Predictions of a model fitted to DFT for known or invented materials (not calculations)

Within ML-HSE06, on the structure from r²SCAN, NiV$_2$O$_6$ (nickel metavanadate) (No. 14) is found to have an electronic permittivity of 6.4. MgTiTeO$_6$ (No. 163) was studied in ML-r²SCAN, where its electronic permittivity by r2SCAN equals 4.1. Lu2TiO5 (Cmcm) was studied in ML-PBE0, where its electronic permittivity equals 3.8. Within ML-HSE06, Bi3Sb2Rh3W4O24 (P3) is found to have an electronic permittivity of 5.5. KLaSe$_2$ (No. 166) was studied in ML-HSE06, where its electronic permittivity equals 4.8. Ir3Bi3AlNa3S12 (#148) was studied in ML-r²SCAN and r²SCAN+rVV10, where its electronic permittivity equals 9. MgSn2O5 (Cmcm) was studied in ML-HSE06, where its electronic permittivity equals 3.4. LiAlCr$_2$V$_2$O$_8$ (No. 20) was studied in ML-PBEsol+U, where its electronic permittivity equals 5.7.